These calculated values have been blurred a little, so none is exact.

Next is Au migration by the vacancy mechanism in Ni (Fm-3m, fcc, on Ni's site, paired with a vacancy of Ni), where approximate DFT (r2SCAN) puts the solute–vacancy binding energy Eb (Eb > 0 for attraction) at 0.3 eV.
With approximate hybrid DFT (HSE06), the energy of segregation from the silicon interior to the interface for the Si₀.₇₅Ge₀.₂₅/Si(110) heterostructure with an interfacial Ge or Si atom replaced by Se (areal density 1.19 × 10¹⁴ cm⁻²) (remark: the alloy is an ordered stand-in) is about -0.13 eV.
The short answer is that the approximate DFT (r2SCAN) diffusivity activation energy EA for vanadium migration by the vacancy mechanism in Nb (Im-3m, bcc, on Nb's site, paired with a vacancy of Nb) is 3.24 eV.
Within the approximate r2SCAN+rVV10 with HSE06 band edges approximation, the band offset VBM(GeTe) − VBM(BiF₃) for cubic GeTe (111)/BiF₃ (100) takes the value 4.65 eV.
Estimated upper bound on the 3D migration barrier for interstitial ruthenium (Ruᵢ) diffusion in α-quartz GeO₂ (P3₁21, doubly positive, unpaired electrons: 2) (remark: If the spin changes on the way, to 4 unpaired electrons, the barrier in r2SCAN could be as low as 0.44 eV; If the spin changes on the way, to 4 unpaired electrons, the barrier in HSE06 could be as low as 0.42 eV) (approximate DFT (r2SCAN)): 1.97 eV.
For the n-type Schottky barrier of TiGe₂ (111)/Tl₂O (0001) (remark: this method failed a lab check: a barrier's change between two metals on one substrate), approximate r2SCAN+rVV10 with HSE06 band edges yields about 0.30 eV.
For La on Al's site next to interstitial Cu in alpha-Al2O3 (R-3c), we find the approximate DFT (r2SCAN) pair binding energy for La_Al⁰ + Cuᵢ³⁺ ⇌ (La_Al–Cuᵢ)³⁺ (positive = bound) to be about 0.36 eV.
The value we adopt for the approximate r2SCAN+rVV10 with HSE06 band edges band offset VBM(MoSTe) − VBM(PtS₂) of a PtS₂/MoSTe van der Waals heterostructure (remark: this method failed a lab check: barrier for holes) is 2.04 eV.
In the approximate DFT (r2SCAN) description of a (101̄3) grain boundary in ruthenium with carbon filling interstice 1 and sulfur replacing the host atom at the open site, the segregation energy normalised per defect is about -0.97 eV.
The approximate DFT (r2SCAN) prediction for the interface segregation energy with respect to a bulk-like site in In₀.₂₅Ga₀.₇₅As of oxygen substituted for arsenic at the interface of In₀.₂₅Ga₀.₇₅As grown on GaAs(001) (areal density 0.78 × 10¹⁴ cm⁻²) is about 0.17 eV.
The (2+/+) defect level above the top of the valence band for N on O's site next to a vacancy of Al in rhombohedral LaAlO3 (R-3c), according to approximate DFT (r2SCAN), is about 1.0 eV.
In the case of V_Ru-mediated Cu_Ru diffusion in hcp Ru (P6₃/mmc), the solute–vacancy binding energy Eb (Eb > 0 for attraction) from approximate DFT (r2SCAN) is 0.2 eV.
The (8+/6+) defect level below the bottom of the conduction band obtained with approximate hybrid DFT (HSE06) for the Ta_Zr-N_O associate in monoclinic ZrO₂ (remark: N_O–Ta_Zr(+8) may not be converged; N_O–Ta_Zr(+6) may not be converged) is 4.8 eV.
The migration barrier within the (0 0 1) plane that approximate DFT (r2SCAN) assigns to V_As-mediated Te_As diffusion in ordered zinc-blende In₀.₅Ga₀.₅As (P4̄m2, doubly positive) (remark: The guest and the vacancy have formal charges of one sign, so they may repel, and be kept together only by the definition; In r2SCAN, at the highest saddle, a mostly filled level lies 0.22 eV above the host's conduction edge, so with that method's gap the defect may not hold this charge there) is 2.6 eV.
Going by approximate hybrid DFT (HSE06), the metastable (2−/3−) defect level below the bottom of the conduction band for the point defect Ta_Hf in ordered Hf₀.₅Zr₀.₅O₂ (Pc, ordered alloy structure) (remark: some electrons of Ta_Hf(-3) may be the host's own) should be about 0.51 eV.
